At the ML-r²SCAN level, the (110) face of Tb2MnSnMo2Pd3F6 (space group P4mm, tetragonal) shows a surface energy σ of 0.87 J m⁻². At the ML-r²SCAN level, the (112) face of WGa (space group Cmcm, orthorhombic) shows a surface energy σ of 1.50 J m⁻². According to ML-r²SCAN, the (10-11) face of GaLu7O12 (space group R-3, rhombohedral) has a surface energy σ of 1.46 J m⁻². According to ML-r²SCAN, the (102) surface of Ba3CaPd4 (space group P4/mmm) has a surface energy σ of 0.56 J m⁻². According to ML-r²SCAN, the (10-10) face of SrZr8Be3P8 (space group P31m, trigonal) has a surface energy σ of 1.51 J m⁻². According to ML-r2SCAN+rVV10, the (001) face of Ba2Bi2S5 (space group C2/m, monoclinic) has a surface energy σ of 0.41 J m⁻². At the ML-r²SCAN level, the (20-1) face of Y8CuGa2 (space group C2/m, monoclinic) shows a surface energy σ of 1.09 J m⁻². According to ML-r²SCAN, the (-112) surface of LaNbO3(SeO3) (space group P-1) has a surface energy σ of 0.60 J m⁻². According to ML-r2SCAN+rVV10, the (201) face of Ga3AsTe2S (space group Cm, monoclinic) has a surface energy σ of 0.58 J m⁻². At the ML-r2SCAN+rVV10 level, the (100) face of BaNi3Se4 (space group P21/m, monoclinic) shows a surface energy σ of 0.58 J m⁻². At the ML-r2SCAN+rVV10 level, the (010) face of Cu2TlBiTe3S (space group Cm, monoclinic) shows a surface energy σ of 0.43 J m⁻². At the ML-r²SCAN level, the (001) face of SmMo2Si2C (space group P4/mmm, tetragonal) shows a surface energy σ of 1.67 J m⁻².